Surrogate-model predictions

| Compound | Space group | System | Theory | Result |
|---|---|---|---|---|
| α-Al2O3 | R-3c | vacancy of O next to interstitial Ni | ML-estimated HSE | binding energy (positive means attraction) for (V_O–Ni_i)^{+3} formed from V_O^{+2} + Ni_i^{+1} -0.29 eV |
| m-hafnia | - | Be-F pair (Be_Hf–F_i) | ML-estimated HSE | binding energy (positive means attraction) for E_F at midgap 0.06 eV |